Machine-learning estimates, not calculations

bixbyite In2O3, interstitial vanadium complexed with a vacancy on the oxygen sublattice / ML-predicted HSE (remark: shallow levels aren't counted) / charge-state transition level (+5/+4) referenced to the VBM: 1.41 eV
anatase TiO2, C at an O site paired with the Ti vacancy / ML-predicted HSE06 (remark: shallow levels aren't counted) / position of the +2/0 level above the VBM: 2.98 eV
cuprite Cu2O, P(i) in the +5 charge state / ML-predicted r2SCAN / diffusion barrier: 1.63 eV
β-Si3N4, Sc at a Si site beside an O atom occupying a N site / estimated HSE06 (remark: shallow levels aren't counted) / transition level above valence band (0/-2): 4.72 eV
zinc-blende SiGe [F-43m], As on Ge's site next to interstitial Cu, an ordered alloy / ML-estimated HSE06 / binding energy (attraction positive) for As_Ge(+1) + Cu_i(+1) → As_Ge–Cu_i(+2): -0.27 eV
α-Al2O3, Ti on Al's site next to W on Al's site / estimated HSE06 (remark: shallow levels aren't counted) / ε(-2/-3) referenced to the valence band edge: 7.73 eV
bulk hexagonal BN, Cu_B-Sb_B pair / ML-estimated HSE06 (remark: shallow levels aren't counted) / +2/+1 level relative to the VBM: 0.29 eV
monoclinic ZrO2, In on Zr's site next to Mo on Zr's site / ML-estimated HSE06 / binding energy associated with In_Zr(-1) + Mo_Zr(-1) → In_Zr–Mo_Zr(-2): -0.12 eV
ZB GaAs, Sr replacing a Ga atom paired with a Zn atom occupying a Ga site / surrogate HSE06 / neutral-state association energy: 0.44 eV
B1 MgO, complex of Te at an O site and Ti on the Mg site / estimated HSE06 / neutral complex dissociation energy: 0.68 eV
3C-SiC, 1NN complex of a single N interstitial with Se occupying one Si site / ML-predicted HSE06 / fixed-charge binding energy (q = +2): 0.2 eV
rhombohedral LaAlO3, first-neighbour pair formed by the Si_Al substitutional defect and Se occupying one O site / ML-HSE06 / binding energy (positive if they attract) (Se_O(+2) + Si_Al(+1) → Se_O–Si_Al(+3)): -0.12 eV